Estimates, from a fitted model

# ML-estimated maximum zone-centre phonon frequency [cm⁻¹]; ML-estimated volume per atom [Å³/atom]
N1.95F0.05 is 2465 19.0
Sr2Co3TeIr4O15 is 745 12.3
InSe3 is 257 27
CsBi2Cl7 is 281 30
RbAs2 is 290 33
Na2SnP2 (I-42d) is 344 25
In0.39Ga0.61As is 261 25
CaRu0.18Au0.82O3 is 746 13.9
TiCd2 is 217 19.5
Zn2PO3N is 1179 12.4
I0.8Re0.2O3 is 983 15.5
TiSO is 601 14.9
Ga1.9Al0.1O3 is 782 10.4
ISTi (Pmmn) is 386 26
Sr2InFeO5 is 683 14.1
VTa2O is 530 13.7
Cs3Ge2Br9 is 241 35
BaVTe3 is 228 30
Al2SnCr2O6H2 is 1615 12.9
Li2SiF6 (lithium fluorosilicate) is 772 10.1
KAl(TiO3)2 is 905 12.4
EuVTe4 is 263 30
CaSm2 is 128 38
AuZrN is 582 15.2